Estimated by a model fitted to DFT

When NiSi2(111) grown on ScGe(001) is calculated with ML-predicted r2SCAN+rVV10, the work per unit area to separate the interface into two free surfaces is 1.88 J m-2. When I-42m Ag2BaGeS4(100) on Pmn21 AgCd2GaS4(010) is calculated with ML-predicted r2SCAN+rVV10, the work per unit area to separate the interface into two free surfaces is 0.58 J m-2. When CdAs2(100) grown on hexagonal CdS(0001)A is calculated with ML-predicted r2SCAN+rVV10, the work per unit area to separate the interface into two free surfaces is 0.59 J m-2. When Ni3B(010) grown on SrMg(111) is calculated with ML-predicted r2SCAN+rVV10, the work per unit area to separate the interface into two free surfaces is 3.06 J m-2. We ran ML-predicted r2SCAN+rVV10 on ScS(100) grown on AuBr(001) (remark: this method failed a lab check: work of separation) and found that its work per unit area to separate the interface into two free surfaces is 0.5 J m-2. When IrSi(101) grown on La2O2S(01-11) is calculated with ML-predicted r2SCAN+rVV10 (remark: this method failed a lab check: work of separation), the work per unit area to separate the interface into two free surfaces is 1.06 J m-2. We ran ML-predicted r2SCAN+rVV10 on MoB(001) grown on Ti2GaN(10-11) and found that its work per unit area to separate the interface into two free surfaces is 3.45 J m-2. When Ni2In3(01-11) grown on Ca4Sb2O(001) is calculated with ML-predicted r2SCAN+rVV10 (remark: this method failed a lab check: work of separation), the work per unit area to separate the interface into two free surfaces is 0.97 J m-2. When Na2O(111) grown on Cu2CdSiSe4(010) is calculated with ML-predicted r2SCAN+rVV10, the work per unit area to separate the interface into two free surfaces is 0.38 J m-2. We ran ML-predicted r2SCAN+rVV10 on Pm-3m TbZn(110) on Cmcm SnSe(111) (remark: this method failed a lab check: work of separation) and found that its work per unit area to separate the interface into two free surfaces is 1.7 J m-2. We ran ML-predicted r2SCAN+rVV10 on LaNi2(110) grown on Mo2C(010) and found that its work per unit area to separate the interface into two free surfaces is 3.66 J m-2. When TiSi(001) grown on hexagonal ZnS(10-10) is calculated with ML-predicted r2SCAN+rVV10 (remark: this method failed a lab check: work of separation), the work per unit area to separate the interface into two free surfaces is 1.3 J m-2. When MgPd(111) grown on Ta2N(0001) is calculated with ML-predicted r2SCAN+rVV10, the work per unit area to separate the interface into two free surfaces is 3.63 J m-2. We ran ML-predicted r2SCAN+rVV10 on V2C(111) grown on PtSb(10-11) and found that its work per unit area to separate the interface into two free surfaces is 3.41 J m-2. We ran ML-predicted r2SCAN+rVV10 on HoTl(100) grown on AlN(10-10) (remark: this method failed a lab check: work of separation) and found that its work per unit area to separate the interface into two free surfaces is 2.31 J m-2. We ran ML-predicted r2SCAN+rVV10 on Pbcn W2C(101) on P-3m1 SrMg2N2(0001) (remark: this method failed a lab check: work of separation) and found that its work per unit area to separate the interface into two free surfaces is 2.8 J m-2. We ran ML-predicted r2SCAN+rVV10 on RuAs2(010) grown on SiO2(110) [I-42d] and found that its work per unit area to separate the interface into two free surfaces is 0.88 J m-2. We ran ML-predicted r2SCAN+rVV10 on Pm-3m TbZn(110) on Fd-3m LuIr2(100) and found that its work per unit area to separate the interface into two free surfaces is 3.61 J m-2. We ran ML-predicted r2SCAN+rVV10 on PdGa(100) grown on MgCu2(100) and found that its work per unit area to separate the interface into two free surfaces is 2.76 J m-2. We ran ML-predicted r2SCAN+rVV10 on Pnma MoO3(100) on R-3m Th3N4(01-15) and found that its work per unit area to separate the interface into two free surfaces is 1.57 J m-2. When CdAs2(110) grown on B2O3(01-11) is calculated with ML-predicted r2SCAN+rVV10, the work per unit area to separate the interface into two free surfaces is 0.35 J m-2. We ran ML-predicted r2SCAN+rVV10 on ScTaO4(010) grown on TeO2(100) and found that its work per unit area to separate the interface into two free surfaces is 0.66 J m-2. We ran ML-predicted r2SCAN+rVV10 on Sr2B2O5(100) grown on CuAlS2(101) and found that its work per unit area to separate the interface into two free surfaces is 1.62 J m-2. When TaB2(10-11) grown on V(100) is calculated with ML-predicted r2SCAN+rVV10, the work per unit area to separate the interface into two free surfaces is 4.48 J m-2.